Surrogate-model predictions

F-43m AgI(110) on F-43m ScNiBi(100) by ML-estimated r2SCAN+rVV10 → ideal work of separation 1.05 J/m^2